P6_3/mmc CuAlO2(10-10) on F-43m TiPtSn(100)
functional: ML-r²SCAN+rVV10 with HSE06 band edges
valence band offset (CuAlO2 relative to TiPtSn): -1.70 eV

Immm Na2PtO2(001) on P-4m2 CdZnTe2(100) [zincblende (110)], fit 3
functional: ML-r²SCAN+rVV10 with HSE06 band edges
valence band offset (Na2PtO2 relative to CdZnTe2): 0.61 eV

Fm-3m CaS(100) on R-3 Y6WO12(11-20), lattice match 4
functional: ML-r²SCAN+rVV10 with HSE06 band edges
valence band offset (CaS relative to Y6WO12): 1.22 eV

Ia-3 Gd2O3(110) on Pm-3m LaAlO3(110)
functional: ML-r²SCAN+rVV10 with HSE06 band edges
remark: 4f levels left out
valence band offset (Gd2O3 relative to LaAlO3): 0.05 eV

P2_1/c La2Si2O7(001) on F-43m SiC(110)
functional: ML-r²SCAN+rVV10 with HSE06 band edges
valence band offset (La2Si2O7 relative to SiC): -2.25 eV

P6_3/mmc LaSeF(0001) on Fm-3m RbBr(100)
functional: ML-r²SCAN+rVV10 with HSE06 band edges
valence band offset (LaSeF relative to RbBr): 1.99 eV

F-43m GaSb(110) on P-31m CaSb2O6(10-11)
functional: ML-r²SCAN+rVV10 with HSE06 band edges
valence band offset (GaSb relative to CaSb2O6): 3.99 eV

R-3m Ba2NF(0001) on Pnma MoO3(100)
functional: ML-r²SCAN+rVV10 with HSE06 band edges
valence band offset (Ba2NF relative to MoO3): 2.66 eV

C2/m Al2O3(100) on I-42m Cu2CdSnS4(001)
functional: ML-r²SCAN+rVV10 with HSE06 band edges
valence band offset (Al2O3 relative to Cu2CdSnS4): -2.83 eV

R-3m KLuS2(10-14) on P6_3mc CdSe(10-10)
functional: ML-r²SCAN+rVV10 with HSE06 band edges
valence band offset (KLuS2 relative to CdSe): -0.30 eV

P2_1/c Sr2B2O5(101) on Pnma TlF3(101)
functional: ML-r²SCAN+rVV10 with HSE06 band edges
valence band offset (Sr2B2O5 relative to TlF3): 2.62 eV

Ima2 Ca2Al2O5(010) on I41/amd ScPO4(110)
functional: ML-r²SCAN+rVV10 with HSE06 band edges
valence band offset (Ca2Al2O5 relative to ScPO4): 1.46 eV